Output of a DFT surrogate for possibly hypothetical materials:

We ran an ML model of a learned potential on amorphous Y34Ta28S26Al12 oxide and found that its ρ is 5.08 g/cm3. When a stack with a mixed oxide of silver (50%) and thorium (50%) between amorphous SiO2 and amorphous HfO2 is calculated with ML-r2SCAN meta-GGA (remark: a learned potential made the glass; this method failed a lab check; the HfO2 is largely crystalline), the threshold-voltage change (ΔVTH) is -0.761 V.